About these data: all values are estimated by a machine-learned model of the named method and are neither calculated nor measured. Some random noise has been added.

The work of separation that ML-r2SCAN assigns to an overlayer of Ru(0001) on β-silicon nitride-type Si3N4(10-10) with N at a dose of 3.4e14 cm^-2 at the buried interface (remark: not checked against measurements) is 1.2 J/m2.
Modelling the La(111)/W-ended tungsten carbide-type WC(0001) stack with F at a coverage of 1.14 ML between the layers (remark: this method has passed no lab check, and failed one on pairs that react) with ML-r2SCAN+rVV10, one finds that the relaxed film-substrate work of separation is about 1.88 J/m2.
Going by ML-r2SCAN+rVV10, the interfacial work of separation (both surfaces relaxed, impurity retained by the one that binds it more strongly) for the Cd(0001)/CaO(110) (rock salt structure) interface after the addition of 9.7 atoms/nm² of Cl (remark: this method failed a lab check: a work of adhesion's change between two substrates) should be about 1.75 J/m2.
ML-r2SCAN+rVV10 | TiO2-ended SrTiO3(001) (cubic perovskite structure) covered first with 13.2 N atoms per square nanometre and then with Co(0001) (remark: this method failed a lab check: a work of adhesion's change between two substrates) | relaxed work of adhesion | about 0.4 J/m²
In the ML-r2SCAN description of the NiAl(110)/V2C(111) (ζ-Fe2N structure) boundary decorated with S at 2.2 atoms per nm² (remark: not checked against measurements), the separation energy per unit area (after relaxation, impurity kept on the side that minimizes the energy) is about 1.7 J/m².
The predicted relaxed adhesion energy (work per area to split the interface, minimized over which surface keeps the impurity) for the CoAl(110)/B-ended aluminium diboride-type ScB2(0001) boundary decorated with S impurities at 1.3e15 cm⁻² (remark: not checked against measurements), using ML-r2SCAN, is 0.9 J/m2.
Checked the ML-r2SCAN+rVV10 relaxed work of separation for TiN(001) on Mo-ended Mo3Si(110) (A15 structure) with 0.54 ML of N trapped beneath the film (remark: this method has passed no lab check, and failed one on pairs that react) and got 1.7 J/m2.
For a system consisting of cubic perovskite-type SrMoO3(110) coated with Pd(001), with S impurities at 1.2e15 cm⁻² at the boundary (remark: this method has passed no lab check, and failed one on pairs that react), the ML-r2SCAN+rVV10 work of separation is 2.4 J/m².
Our ML-r2SCAN estimate of the work of separation (relaxed, with the impurity staying on whichever surface gives the lower energy) for Ag(001)/VC(001) (rock salt structure) with 6.5 atoms of S per square nanometre between film and substrate (remark: not checked against measurements) is about 0.4 J/m2.
For Ir(111)/MoB2(01-12) (rhombohedral MoB2 structure) with S at a dose of 8.1e14 cm^-2 between film and substrate (remark: this method has passed no lab check, and failed one on pairs that react), the work of separation (relaxed separated slabs minus the joined interface, per unit area, with the impurity on its preferred side) expected from ML-r2SCAN+rVV10 is 1.0 J/m².
For a system consisting of an interface holding 5.6e14 atoms/cm² of H between Au(001) and MnP-type NiGe(011) (remark: this method has passed no lab check, and failed one on pairs that react), the ML-r2SCAN+rVV10 work of adhesion (energy per area to part the interface into relaxed surfaces, leaving the impurity where the energy is lower) is 1.87 J/m².
System: the Sn(100)/NbO(110) (niobium monoxide structure) interface after the addition of F impurities at 7.3e14 cm⁻² (remark: not checked against measurements); functional: ML-r2SCAN; relaxed interfacial work of separation: 0.1 J/m2.
Result for the CuPd(110)/In2O3(110) (bixbyite structure) junction incorporating 1/4 ML of C (remark: this method failed a lab check: a work of adhesion's change between two substrates), ML-r2SCAN+rVV10 level, relaxed interfacial work of separation: 2.3 J/m².
We consider anti-CdI2-type Ta2C(0001) coated with Li(110), with 13.8 atoms of N per square nanometre at the boundary (remark: not checked against measurements), for which the ML-r2SCAN relaxed separation work is about 3.86 J/m².
